Estimated by a model fitted to DFT

Compound & Case & Theory & Result \\
\hline
monoclinic HfO2 & Be_Hf-C_i complex & ML-estimated HSE06 & binding energy (positive if they attract) (Be_Hf(-2) + C_i(0) → Be_Hf–C_i(-2)) 1.79 eV \\
4H-SiC & Ti_Si-W_Si complex & estimated HSE06 & binding energy at E_F = the conduction band's bottom 0.26 eV \\